A machine-learned model estimated all of the following values to approximate the stated functional; they are not calculations or measurements. Some random noise has been added.

With exchange and correlation described by ML-r2SCAN, the relaxed work of separation (impurity left on the energetically preferred surface) for Zn(0001)/NbB(111) (CrB structure) with 1/4 ML of Si between film and substrate (remark: not checked against measurements) is 1.7 J/m2.
For the relaxed separation work (lower of the values for leaving the impurity on the film or on the substrate) of the NiAl(110)/VSi-ended A15-type V3Si(001) interface after the addition of P at a dose of 9.2e14 cm^-2 (remark: not checked against measurements), ML-r2SCAN yields 1.4 J/m².
With exchange and correlation described by ML-r2SCAN, the relaxed separation work (lower of the values for leaving the impurity on the film or on the substrate) for a film of Pd(001) on B-ended Mo2B(001) (CuAl2 structure) with S at a coverage of 0.89 ML at the interface (remark: not checked against measurements) is 1.7 J/m².
For the relaxed interfacial work of separation for In(101) on TaN(10-10) (tungsten carbide structure) with 1.06 ML of N between them (remark: not checked against measurements), the ML-r2SCAN value is 0.21 J/m2.
Note on an interface holding F at a coverage of 2.00 ML between K(110) and TaN(110) (rock salt structure) (remark: this method has passed no lab check, and failed one on pairs that react): work of separation with ML-r2SCAN+rVV10 is 1.4 J/m2.
The ML-r2SCAN+rVV10 prediction for the work of adhesion (energy per area to part the interface into relaxed surfaces, leaving the impurity where the energy is lower) of the interface between Al(111) and MgB-ended MgB2(10-14) (aluminium diboride structure) containing O at a dose of 5.8e14 cm^-2 (remark: this method has passed no lab check, and failed one on pairs that react) is 2.1 J/m².
